Estimates for ideal, clean interfaces

HfS3(001)/NaCl(100) stack
functional: estimated r2SCAN+rVV10
separation work: 0.22 J/m2

LiZnN(110)/BaZrO3(110) stack
functional: estimated r2SCAN+rVV10
separation work: 1.47 J/m2

NdCd(100)/Os(0001) stack
functional: estimated r2SCAN+rVV10
separation work: 3.65 J/m2

Ti3AlN(110)/YPt3(111) stack
functional: estimated r2SCAN+rVV10
separation work: 4.2 J/m2